{"formula": "a-SiO₂/(Ge,Ba)Ox/a-HfO₂ (Ge:Ba = 75:25 in the interlayer)", "xc": "ML-r²SCAN", "remark": "a learned potential made the glass; this method failed a lab check; the HfO2 is largely crystalline", "threshold shift [V]": -0.517}